{"compound": "Al9Ir2Pt4", "space_group": "#123", "method": "ML-r2SCAN", "ΔEf [eV/atom]": -0.94}